Calculated results with some random noise added

Formula & System & Theory & Result \\
\hline
wurtzite GaN & Sc_Ga-N_i complex & approximate HSE06 & E_B (neutral) 0.82 eV \\
polar orthorhombic HfO2 & Zr_Hf-V_O complex & approximate HSE06 & neutral complex dissociation energy -0.1 eV \\